Estimates, from a fitted model

Each compound, then its ML-estimated incompressibility [GPa]
AgTiSi2O6 | 119
Cu₃Sr₂ | 34.4
F₁₉K₄Sr₃Y₃ | 52
EuRbSe₂ | 36.5
Ba2YCu2.88Mn0.12O6.85 | 109
W(IO)2 | 31.9
H₂O₅SiSr₂ | 66
GaNiTe₄ | 41.7
GeMgSe₃ | 38.3
Ag₃O₁₀P₃Tl₂ | 43.8
N₅OP₃ | 108
Pd₃SiY | 134
Er2RhMg8 | 48.7
Y5Ti6Al4GaC8 | 126
Al₂CaGd₂O₇ | 179